{"formula": "triclinic silicon(IV) sulfide", "sg": "P1, triclinic", "case": "F interstitial (F_i)", "xc": "an ML model of the study of a defect (r2SCAN, against HSE06's band edges)", "remark": "further charges may be stable", "defect's formation energy in mid-gap, under the growth that favours it [eV]": 1.26}
{"formula": "orthorhombic Ba5Sb4(100) covered by cubic Pt(111)", "xc": "ML-r2SCAN+rVV10 with HSE06 band edges", "remark": "this method failed a lab check", "electron barrier [eV]": 0.38}
{"formula": "film of ZrZn on diamond(100)", "xc": "ML-r2SCAN with HSE06 band edges", "remark": "this method failed a lab check", "electron barrier [eV]": 4.10}
{"formula": "K2V2OF10", "sg": "R-3m", "case": "at 300 K", "xc": "ML-r2SCAN+U", "isotopically pure lattice thermal conductivity [W/(m K)]": 0.68}